Values estimated by a neural network for known or invented materials (not calculations)

We ran ML-r²SCAN+rVV10 on tetragonal TaRu (101) on cubic RuAl (110) (remark: this method failed a lab check) and found that its work of separation W_sep is 5.2 J/m2.